Within ML-r2SCAN+U, AlV6As3O24 in Cm is found to have an electron effective mass of 5 electron masses.